Machine-learning estimates, not calculations

Compound & Symmetry & System & Method & Remark & Result \\
\hline
4H-SiC & P63mc & Be on C's site next to interstitial F & ML-HSE06 & shallow levels aren't counted & charge-state transition level (0/+) referenced to the VBM 1.02 eV \\
monoclinic HfO$_2$ & - & nearest-neighbor Se$_{O}$–W$_{Hf}$ pair & ML-predicted HSE06 & - & pairing energy for (Se$_{O}$–W$_{Hf}$) (q = +8) from Se$_{O}$ (q = +6) + W$_{Hf}$ (q = +2) (positive = bound) -2.07 eV \\